ML estimates for possibly hypothetical materials (not simulated directly)

ML-r2SCAN gives orthorhombic ScMgInAl (100) [Pmmm] an adsorption energy of H2O by r2SCAN of -0.89 eV.
ML-RPBE predicts that the (100) surface of CaFePdGe2 [I-4m2] has an adsorption energy of OH by RPBE of -0.93 eV.
ML-RPBE predicts that monoclinic La2Mg3Ag2 (20-1) [C2/m] has an adsorption energy of OH by RPBE of -2.01 eV.
an ML model of the study of adsorption in HSE06 (starting from r2SCAN's structures) predicts that monoclinic K2Se2O7 (22-1) [C2] has an adsorption energy of OH by HSE06 of 2.24 eV.
ML-RPBE predicts that hexagonal YMgIn (0001) [P-62m] has an adsorption energy of H by RPBE of -0.80 eV.
an ML model of the study of adsorption in HSE06+D4 (starting from r2SCAN's structures) predicts that hexagonal CaMgAu (10-12) [P-62m] has an adsorption energy of H by HSE06+D4 of -0.55 eV.
ML-RPBE gives tetragonal Ti4RhPd3 (110) [P4/mmm] an adsorption energy of OH by RPBE of -1.77 eV.
an ML model of the study of adsorption in HSE06+D4 (starting from r2SCAN+rVV10's structures) gives orthorhombic CdGaAsS (010) [Pmn21] an adsorption energy of H by HSE06+D4 of 0.95 eV.
ML-RPBE predicts that orthorhombic NiSbPPt2Rh (010) [Cmme] has an adsorption energy of CO by RPBE of -0.77 eV.
ML-r2SCAN gives hexagonal Ho2Zr6Al12CuNi3 (10-10) [P63/mmc] an adsorption energy of N by r2SCAN of -2.59 eV.
ML-RPBE gives orthorhombic Sr3Ca3Sn2Pb4 (112) [Cmcm] an adsorption energy of H by RPBE of -0.26 eV.
an ML model of the study of adsorption in HSE06+D4 (starting from r2SCAN's structures) predicts that cubic Li2Se (111) [Pn-3m] has an adsorption energy of H2O by HSE06+D4 of -0.71 eV.
ML-RPBE gives Zr2TlN MAX phase (10-12) an adsorption energy of O by RPBE of -2.55 eV.
ML-RPBE predicts that triclinic MgNi4CoO8 (100) [P-1] has an adsorption energy of O by RPBE of 2.58 eV.
ML-RPBE predicts that orthorhombic CsZr6Se8 (110) [Pmm2] has an adsorption energy of S by RPBE of -2.45 eV.
ML-r2SCAN predicts that orthorhombic AuZnPd (101) [Fddd] has an adsorption energy of NH3 by r2SCAN of -0.79 eV.